Task: estimate the ML-HSE06 + SOC result for the InGaAs (31.25% In)/In$_{0.0625}$Al$_{0.5625}$Ga$_{0.375}$As$_{0.375}$Sb$_{0.625}$ heterojunction, (110) orientation, at the in-plane lattice constant of InP (remark: this method failed a lab check).
Answer: conduction band offset ΔE$_{c}$ (positive if lower in In$_{0.3125}$Ga$_{0.6875}$As) 1.0 eV

Q: What does ML-r2SCAN+rVV10 give for amorphous Al47Ba35Si18 oxynitride with 34% N (remark: a learned potential made the glass)?
A: The density (d) is 4.1 g/cc.

Q: What does ML-r2SCAN+U give for orthorhombic AlFe$_{15}$O$_{10}$F$_{24}$ in Cmcm (remark: without LO-TO splitting)?
A: The ω$_{max}$(Γ) is 798 cm^-1.

Task: estimate the ML-r²SCAN result for tetragonal CaAgSF in P4/nmm.
Answer: electronic part of the relative permittivity at the r²SCAN level 5.0

Q: What does ML-r²SCAN give for Hf$_{5}$Si$_{3}$/F-terminated diamond(001)?
A: The interfacial energy is -1.9 J/m^2.

Q: What does ML-r²SCAN give for RuIr2Zn9 in R-3m?
A: The E$_{form}$ is -0.2 eV per atom.

Task: estimate the ML-r²SCAN result for a monoclinic Ba$_{6}$P$_{2}$S$_{3}$(001) slab in C2/m.
Answer: valence band maximum below the vacuum level 2.5 eV

Q: What does ML-r2SCAN with HSE06 band edges give for V$_{\mathrm{Na}}$ in orthorhombic NaGe$_{2}$N$_{3}$ in Cmc2$_{1}$ (in the growth environment that most promotes this defect) (remark: further charges may be stable)?
A: The defect formation energy with E$_{F}$ halfway between the VBM and CBM is 1.9 eV.

Q: What does ML-HSE06 + SOC give for the GaSb/ZnMgTe (50% Zn) heterojunction, (001) orientation, at the in-plane lattice constant of InP (remark: this method failed a lab check)?
A: The conduction band offset ΔE$_{c}$ (positive if lower in GaSb) is 0.4 eV.

Q: What does ML-LDA give for hexagonal La$_{3}$FeIr$_{2}$In$_{3}$ in P-62m?
A: The predicted energy gap is 0.0 eV.

Task: estimate the ML-r2SCAN+rVV10 result for a-HfO$_{2}$-MgO-Sc$_{2}$O$_{3}$ (23.7 mol% MgO and 3.1 mol% Sc$_{2}$O$_{3}$, balance HfO$_{2}$) (remark: a learned potential made the glass).
Answer: Young's modulus E 146 GPa

Q: What does ML-r2SCAN+rVV10 give for GeF4 in I-43m?
A: The hole effective mass m$_{p}$* is 11 m0.

Q: What does ML-r2SCAN+rVV10 give for the Cu(001)/Al-terminated AlB$_{2}$(0001) interface (remark: this method failed a lab check)?
A: The work of separation W$_{sep}$ is 3.2 J/m^2.

Task: estimate the ML-r2SCAN0 result for monoclinic Sr(BrO$_{3}$)$_{2}$·H$_{2}$O in P2$_{1}$/c.
Answer: ε$_{∞}$ 2.6

Q: What does an ML model of a learned potential give for a-Si$_{0.53}$Ta$_{0.27}$Sc$_{0.2}$O$_{x}$N$_{y}$ (N/(N+O) = 0.19)?
A: The mass per unit volume is 4.3 g/cc.

Q: What does ML-r2SCAN+rVV10 give for neutral V$_{\mathrm{Cu}}$ in monoclinic Zr$_{10}$Cu$_{3}$Ni$_{2}$Te$_{20}$ in Cm (Cu-rich limit)?
A: The formation enthalpy is 0.1 eV.

Q: What does ML-r²SCAN give for Sb and Ba on each other's sites in orthorhombic ordered Ba$_{0.5}$Ca$_{0.5}$SnSb$_{2}$ in Cmme (charge: 0)?
A: The antisite pair formation energy (nearby sites) is 1.8 eV.

Q: What does ML-r²SCAN give for neutral V$_{\mathrm{O}}$ in LiNbO3-type MgGeO$_{3}$ (O-rich limit)?
A: The formation enthalpy is 5.2 eV.

Task: estimate the ML-r2SCAN+rVV10 result for a two-layer CaNiSe$_{4}$ slab (remark: this method failed a lab check).
Answer: ideal work of separation 0.38 J/m^2

Q: What does ML-r2SCAN+rVV10 give for monoclinic Ba$_{2}$SiTe$_{3}$S in P2$_{1}$/m (remark: without LO-TO splitting)?
A: The ω$_{max}$(Γ) is 477 cm^-1.

Q: What does ML-r²SCAN give for a cubic ScGaCoIr(110) slab in F-43m?
A: The work function is 4.2 eV.

Q: What does ML-HSE06 give for Sr$_{\mathrm{i}}$ in rhombohedral Sr$_{3}$As$_{4}$O$_{12}$Cl$_{2}$ in R-3 (remark: further charges may be stable)?
A: The (1+/0) CTL above the VBM is 4.2 eV.

Q: What does ML-r2SCAN on a learned potential's paths give for B migration by the vacancy mechanism in VB2 in I41/amd (path: the easiest)?
A: The E$_{mig}$ is 1.0 eV.

Q: What does ML-r2SCAN with HSE06's shift give for a-Si$_{0.73}$Zr$_{0.18}$Ca$_{0.09}$O$_{x}$N$_{y}$ (N/(N+O) = 0.18) (remark: a learned potential made the glass; this method failed a lab check)?
A: The predicted Tauc band gap is 4.6 eV.